Machine-learning estimates for possibly hypothetical materials.

Crystal	Space group	System	Functional	Remark	Result
Rb2PtGeTe4	C2/m, #12	-	ML-DFT-r2SCAN	-	shear modulus 8 GPa
Rb2VOF5	Imm2, #44	at a temperature of 300 K	ML-r2SCAN+U	-	κ_L (isotopically pure) 0.7 W/(m K)
AuSn (0001) deposited on MgO (100)	-	-	ML-r2SCAN+rVV10 with HSE06 band edges	this method failed a lab check	φ_Bn 3.9 eV
AgMg (110) on top of NiSi2 (110)	-	-	ML-r2SCAN+rVV10	this method failed a lab check	work of interfacial separation per unit area 2.1 J/m2
AuGe	P63/mmc, #194	(10-10) surface	an ML model of the study of adsorption in HSE06+D4 (starting from r2SCAN's structures)	-	F adsorption energy (HSE06+D4) -0.5 eV
Co21Ga2B6	Fm-3m	-	ML-DFT-r2SCAN	-	mean linear CTE at 300 K 13 ppm/°C
Mo3Lu on top of ZrO2, interfacial oxygen 4.5 nm⁻²	-	-	ML-DFT-r2SCAN	a learned potential made the glass	work of separation with slabs frozen at the interface geometry 3.9 J/m2
Si1−xGex (x = 0.75)–In0.375Al0.25Ga0.375As0.5625P0.4375 heterointerface on a (110) Ge substrate	-	-	ML-HSE06+SOC	this method failed a lab check	conduction band offset of the second layer with respect to the first layer 0.2 eV